Properties predicted by machine learning for materials that may not exist (not simulated directly):

Within ML-r2SCAN+rVV10, non-crystalline Sr35Pb15O50 (remark: a learned potential made the glass) is found to have a modulus of elasticity in tension of 41.1 GPa.

Within ML-DFT (r2SCAN), amorphous Fe82Co11B7 (remark: a learned potential made the glass; the modulus is about 15% above a fully relaxed glass's) is found to have a modulus of elasticity in tension of 153 GPa.

Within ML-r2SCAN+rVV10, non-crystalline GeAsTe (atomic ratio Ge:As:Te = 21:44:35) (remark: a learned potential made the glass) is found to have a modulus of elasticity in tension of 25.4 GPa.

non-crystalline Si27.6Nb4.9O67.5 was studied in ML-r2SCAN+rVV10 (remark: a learned potential made the glass), where its modulus of elasticity in tension equals 61 GPa.

Within ML-r2SCAN+rVV10, amorphous S23W13Ag4Se60 (remark: a learned potential made the glass) is found to have a modulus of elasticity in tension of 18.7 GPa.

Within ML-r2SCAN+rVV10, non-crystalline Ta17.1Hf9.1Si4.3O69.5 (remark: a learned potential made the glass) is found to have a modulus of elasticity in tension of 97 GPa.

a-MoTiP (atomic ratio Mo:Ti:P = 72:8:20) was studied in ML-DFT (r2SCAN) (remark: a learned potential made the glass; the modulus is about 15% above a fully relaxed glass's), where its modulus of elasticity in tension equals 186 GPa.

non-crystalline B23.6Ca6Ti5.6Y4.8O59.9 was studied in ML-r2SCAN+rVV10 (remark: a learned potential made the glass), where its modulus of elasticity in tension equals 68 GPa.

non-crystalline SiPH (atomic ratio Si:P:H = 15:43:42, 1.573 g/cc) was studied in ML-r2SCAN+rVV10 (remark: a learned potential made the glass), where its modulus of elasticity in tension equals 22.4 GPa.

Within ML-r2SCAN+rVV10, non-crystalline GeTeS (atomic ratio Ge:Te:S = 52:23:25) (remark: a learned potential made the glass) is found to have a modulus of elasticity in tension of 34.0 GPa.

Within ML-r2SCAN+rVV10, non-crystalline Nb12.2Ge8W4.8Hf4.8O70.3 (remark: a learned potential made the glass) is found to have a modulus of elasticity in tension of 56 GPa.

non-crystalline CTeO (atomic ratio C:Te:O = 63:31:6, 2.831 g/cc) was studied in ML-r2SCAN+rVV10 (remark: a learned potential made the glass), where its modulus of elasticity in tension equals 158 GPa.

Within ML-r2SCAN+rVV10, non-crystalline Nb16.2Ti14.4O69.4 (remark: a learned potential made the glass) is found to have a modulus of elasticity in tension of 89 GPa.

Within ML-DFT (r2SCAN), a-FeNiHf (atomic ratio Fe:Ni:Hf = 81:10:9) (remark: a learned potential made the glass; the modulus is about 15% above a fully relaxed glass's) is found to have a modulus of elasticity in tension of 139 GPa.

non-crystalline Al–La–Ba–O–N (32.8 at.% Al, 6.9 at.% La, 6.5 at.% Ba, 29.6 at.% O and 24.2 at.% N) was studied in ML-r2SCAN+rVV10 (remark: a learned potential made the glass), where its modulus of elasticity in tension equals 116 GPa.

Within ML-r2SCAN+rVV10, glassy Y₂O₃–ZrO₂ (58.7 mol% Y₂O₃, 41.3 mol% ZrO₂) (remark: a learned potential made the glass) is found to have a modulus of elasticity in tension of 120 GPa.